Neural-network predictions for possibly hypothetical materials:

orthorhombic Er3ScZn2 [Pmm2, #25] was studied in ML-r2SCAN meta-GGA, where its daylight transmittance of a 10 nm film equals 28.2 %.

MgZrO3 [Cmcm] was studied in ML-r2SCAN meta-GGA, where its pressure coefficient of the band gap dE_g/dP equals 11 meV/GPa.

Within ML-r2SCAN meta-GGA, orthorhombic CaNi6Sr5 [Cmmm, #65] is found to have an imaginary part of the dielectric constant due to interband transitions at 3 eV of 7.9.

Within ML-r2SCAN+rVV10, orthorhombic Al2B5Ga [Pbam, #55] is found to have a reflectivity at 450 nm of 49.4 %.